{"formula": "Rb2OsO3", "sg": "P6_3/m", "xc": "ML-r²SCAN+rVV10 shifted to the HSE06 gap", "energy at which direct absorption first reaches 1 per micrometre [eV]": 3.54}